None of the values below was calculated or measured; each is a machine-learned estimate of what the named method would yield. Some random noise has been added.

We report the surrogate r2SCAN segregation energy (final minus initial energy as the dopant leaves the semiconductor interior for the best interface site) for a single Se atom replacing Si sitting between the TiCu2Al film and the Si(111) surface (remark: an idealized interface) as -2.80 eV.
System: Fe at an interstitial site at an interface site in the La (fcc)/Ge(110) stack (remark: an idealized interface); functional: surrogate r2SCAN; dopant segregation energy: -2.44 eV.
The surrogate r2SCAN value of the bulk-to-interface segregation energy for interstitial W where Sr meets Si(001) (remark: an idealized interface) is -1.8 eV.
As for the Ti interstitial placed at the Lu (hcp)-on-SiGe(110) interface (remark: an idealized interface), the interfacial segregation energy with surrogate r2SCAN comes out at -1.9 eV.
Going by surrogate r2SCAN, the interfacial segregation energy for the NiP3 (relaxed from COD 1526484)/Si(110) interface with an extra O atom between lattice sites (remark: an idealized interface) should be about 0.26 eV.
Note on interstitial F at the boundary between Si(110) and a film of Ti (remark: an idealized interface): segregation energy (best interface site versus semiconductor bulk, negative values favour pile-up) with surrogate r2SCAN is -1.60 eV.
We report the surrogate r2SCAN minimum segregation energy (interface minus semiconductor interior, at the most favourable site) for an extra Sc atom between lattice sites at the interface of La on Si(001) (remark: an idealized interface) as -0.9 eV.
